Estimates from a network trained on simulations for real and hypothetical materials.

When a film of crystalline WZrC2 on a-Al2O3 is calculated with ML-DFT (r2SCAN) (remark: a learned potential made the glass), the work per unit area to separate the interface without relaxation is 1.44 J m⁻².

We ran an ML model of a dielectric-dependent hybrid+SOC on an AgTaO3/CaHfO3 heterostructure on AgNbO3(001) (remark: this method failed a lab check) and found that its conduction-band offset (second layer minus the first layer) is 2.55 eV.